A fitted model's guesses for materials that may not exist (not calculations)

compound  space group  case  theory  remark  formation energy with Fermi level at valence band top (charge -1) [eV]
monoclinic Ag2HgGeS4  Pc  fluorine on the sulfur site (F_S), growth conditions giving the lowest defect formation energy  ML-r2SCAN with HSE06 band edges  further charges may be stable  2.49